About these data: all values are estimated by a machine-learned model of the named method and are neither calculated nor measured. Some random noise has been added.

For reference, the ML-predicted HSE06 interstitial trapping energy (energy before capture minus energy after, neutral charge states throughout) for the defect in germanium made by adding interstitial Ti to a complex of one vacancy and one C on adjoining lattice sites is 4.55 eV.
If ML-predicted HSE06 is used for the first-neighbour pair formed by an extra Al atom between lattice sites and one Ni atom in place of a host Ge atom in germanium (remark: all defects neutral), the resulting defect-defect binding energy is about 3.1 eV.
ML-predicted HSE06 puts the association energy (energy released on pairing, with all species neutral) for one Ru atom in an interstitial position and interstitial Ag in adjacent positions in the SiGe lattice at 0.8 eV.
For the film-substrate work of separation (including relaxation, with the impurity remaining on the surface where it is more stable) of NiAl(110) deposited over 1/2 ML of B on tungsten carbide-type MoC(10-10) (remark: not checked against measurements), ML-predicted r2SCAN yields about 2.11 J/m².
Property: segregation energy (final minus initial energy as the dopant leaves the semiconductor interior for the best interface site); system: the NiGe (MnP type)/Si(110) interface with an interstitial Cr atom (remark: an idealized interface); ML-predicted r2SCAN value: -2.36 eV.
ML-predicted HSE06 pair binding energy (energy of the isolated neutral defects minus that of the neutral pair) for BN (F-43m) containing C on the N sublattice and substitutional Br on the N site as nearest neighbours: about 4.9 eV.
Next is one P atom in place of a host Si atom at the interface between PdGe (MnP type) and Si(111) (remark: an idealized interface), where ML-predicted r2SCAN puts the interfacial dopant segregation energy at about -0.79 eV.
Note on the Al(111)/wurtzite-type AlN(10-10) junction incorporating F at a dose of 6.5e14 cm^-2 (remark: not checked against measurements): work of separation (relaxed, with the impurity staying on whichever surface gives the lower energy) with ML-predicted r2SCAN is 2.1 J/m2.
Based on ML-predicted r2SCAN, the relaxed separation energy per unit area for an interface holding 6.0 atoms/nm² of Mg between Pb(001) and B-ended aluminium diboride-type NbB2(0001) (remark: not checked against measurements) is estimated at about 0.8 J/m2.
The ML-predicted r2SCAN prediction for the segregation energy (dopant energy at the best interface site minus that inside the semiconductor) of an extra Cr atom between lattice sites at the plane of contact between ScNi2Ga (relaxed from COD 1523490) and Si(111) (remark: an idealized interface) is about -2.3 eV.
For a defect pair in MoS2 (P63/mmc) with one Ta atom in an interstitial position next to Ti substituting for Mo (remark: all defects neutral), the pairwise binding energy at the ML-predicted HSE06 level of theory is 1.80 eV.
